Values estimated by a neural network for materials that may not exist.

compound & symmetry & method & largest thickness coupling k2 [%] \\
\hline
MgCoSb$_8$Pb$_7$S$_{21}$ & C222, orthorhombic & ML-r2SCAN+rVV10 and r2SCAN & 0.45 \\
ordered In$_{0.125}$Ga$_{0.875}$P & F-43m, cubic & ML-DFT-r2SCAN & 0.15 \\
YMgCuSe2 & P3m1 & ML-DFT-r2SCAN & 1.27 \\
V$_2$ZrSrO$_8$ & I-4m2, tetragonal & ML-DFT-r2SCAN & 0.00 \\